Estimates, from a fitted model

# ML-estimated highest Γ-point phonon frequency [cm^-1]; ML-estimated volume per atom [Å³]
Cs1 Fe1 O8 Se2 is 959 16.30
Ba2Ca0.95Cd0.05WO6 is 844 14.75
Ba1 F1 Ge1 In1 is 255 24.2
K1 S3 Ta1 is 427 23.9
Ag3 C8 Rh3 is 1539 12.90
As2 Bi2 Ca2 Se9 Te1 is 255 27.1
chromium selenide bromide is 294 23.5
Na0.4K0.6C is 1893 22.6
Y0.95Sc0.05Al2 is 333 20.3
Ba0.33P1.92Ta0.08O5 is 1341 13.99
K0.6Rb0.4LiO [P4/nmm, tetragonal] is 543 15.38
Ag2 Ge1 Mn1 S4 is 395 22.0
TlAg2I5 is 146 35.7
Hg2 I1 Li1 O8 Sr2 is 731 14.42
Sr2NbO5 [C2/c] is 820 14.78
Fe1.091Lu0.477In1.431O4 is 668 12.51